# Estimates from a network trained on simulations

| Crystal | Space group | System | Method | Result |
|---|---|---|---|---|
| Ca2Cu4As3P(001) surface | P-4m2, No. 115 | - | ML-r2SCAN | DFT-r2SCAN OH adsorption energy -1.03 eV |
| HgCr2Se4 (mercury chromium selenide) | Fd-3m, No. 227 | (111) surface | ML-BEEF-vdW, on RPBE's structures | CO adsorption energy (BEEF-vdW) -0.67 eV |
| La2Pd2Sr(001) surface | P4/mbm, No. 127 | - | ML-RPBE | H adsorption energy (RPBE) -0.55 eV |
| Pt4Ge5(101) surface | Pnma, No. 62 | - | ML-RPBE | O adsorption energy (RPBE) 0.58 eV |
| Rb2MgPo2(101) surface | P1, No. 1 | - | ML-r2SCAN | DFT-r2SCAN NH2 adsorption energy 0.36 eV |
| AgAs2Zr3 | Immm | (103) surface | ML-RPBE | H adsorption energy (RPBE) -0.36 eV |
| Sc4MoSi5Bi5(001) surface | P4/n, No. 85 | - | an ML model of the study of adsorption in HSE06 (starting from r2SCAN's structures) | HSE06 adsorption energy of OH 0.36 eV |
| Ca2Pd6Bi3 | P-62m | (10-10) surface | ML-r2SCAN | DFT-r2SCAN adsorption energy of atomic chlorine -1.97 eV |
| Mn4GaGe3 | R3 | (11-20) surface | ML-RPBE | S adsorption energy (RPBE) -1.36 eV |
| BaAuGaSe3 | P4cc | (110) surface | an ML model of the study of adsorption in HSE06+D4 (starting from r2SCAN's structures) | adsorption energy of hydrogen from HSE06 with the D4 dispersion correction 0.68 eV |
| Na2LiP7(11-1) surface | P-1, No. 2 | - | an ML model of the study of adsorption in HSE06+D4 (starting from r2SCAN's structures) | HSE06-D4 adsorption energy of CO -0.29 eV |
| BaMnSc2S5(301) surface | Cmcm, No. 63 | - | an ML model of the study of adsorption in HSE06 (starting from r2SCAN's structures) | HSE06 ΔE_ads(H) 0.52 eV |
| BaSrCdWO6(110) surface | F-43m, No. 216 | - | ML-RPBE | H adsorption energy (RPBE) -0.37 eV |
| Sc3InGa2 | P4/mmm | (100) surface | ML-RPBE | OH adsorption energy (RPBE) -2.00 eV |
| Ti3As5Se(001) surface | Pmmn, No. 59 | - | ML-RPBE | H adsorption energy (RPBE) 0.05 eV |
| Ca3Ni6SiB2(10-11) surface | R-3m, No. 166 | - | an ML model of the study of adsorption in HSE06+D4 (starting from r2SCAN's structures) | adsorption energy of hydrogen from HSE06 with the D4 dispersion correction -0.95 eV |
| TaB2 (tantalum diboride) | P6/mmm, No. 191 | (10-11) surface | an ML model of the study of adsorption in HSE06 (starting from r2SCAN's structures) | HSE06 ΔE_ads(O) -0.97 eV |
| ErNiGeSi2(010) surface | Cmmm, No. 65 | - | an ML model of the study of adsorption in HSE06+D4 (starting from r2SCAN's structures) | adsorption energy of nitrogen from HSE06 with the D4 dispersion correction -0.77 eV |
| Cu8Si(301) surface | I4/mmm, No. 139 | - | ML-r2SCAN | DFT-r2SCAN NH3 adsorption energy -0.71 eV |
| Mg2Rh4GaSi(001) surface | P4/mmm, No. 123 | - | ML-RPBE | H adsorption energy (RPBE) -0.40 eV |
| MnPd5Ge(112) surface | P4/mmm, No. 123 | - | an ML model of the study of adsorption in HSE06+D4 (starting from r2SCAN's structures) | adsorption energy of oxygen from HSE06 with the D4 dispersion correction 0.79 eV |
| TaNiB(210) surface | Pnma, No. 62 | - | ML-r2SCAN | DFT-r2SCAN adsorption energy of atomic fluorine -1.81 eV |
| U3Ni4Ge4(121) surface | Immm, No. 71 | - | ML-RPBE | NH adsorption energy (RPBE) -0.92 eV |
| ScTiSb(100) surface | P4/nmm, No. 129 | - | an ML model of the study of adsorption in HSE06+D4 (starting from r2SCAN's structures) | adsorption energy of hydrogen from HSE06 with the D4 dispersion correction -1.43 eV |
| YNi2(210) surface | Pnma, No. 62 | - | an ML model of the study of adsorption in HSE06 (starting from r2SCAN's structures) | HSE06 ΔE_ads(H) -0.93 eV |
| Ce3Sn5(10-10) surface | P-3, No. 147 | - | ML-r2SCAN | DFT-r2SCAN adsorption energy of atomic hydrogen -0.19 eV |
| SrPtAl(110) surface | Pbcm, No. 57 | - | ML-RPBE | O adsorption energy (RPBE) -1.78 eV |
| InAsTe3 | Cm | (010) surface | ML-r2SCAN | DFT-r2SCAN H2O adsorption energy -0.51 eV |
| Re2BeB2(201) surface | P4/mbm, No. 127 | - | ML-RPBE | N adsorption energy (RPBE) -0.95 eV |
| WBe2C2(0001) surface | P63/mmc, No. 194 | - | an ML model of the study of adsorption in HSE06 (starting from r2SCAN's structures) | HSE06 ΔE_ads(S) -1.56 eV |
| Pt8Ge5As3Te8(11-21) surface | P-62m, No. 189 | - | an ML model of the study of adsorption in HSE06 (starting from r2SCAN's structures) | HSE06 ΔE_ads(H) -0.42 eV |
| Y2NiAs2Sn4(010) surface | Cmmm, No. 65 | - | an ML model of the study of adsorption in HSE06 (starting from r2SCAN+rVV10's structures) | HSE06 ΔE_ads(H) -0.13 eV |